Estimates for ideal, clean interfaces

crystal  theory  work of separation [J/m²]
TiSe(10-10) on a Pt2Ge(10-11) substrate  surrogate r2SCAN+rVV10  2.1
hexagonal C(0001) on a TiSe2(0001) substrate  surrogate r2SCAN+rVV10  0.4
Cr5B3(101) on a MnIr(112) substrate  surrogate r2SCAN+rVV10  5.1
LuIr2(100) on a TiAl3(112) substrate  surrogate r2SCAN+rVV10  4.2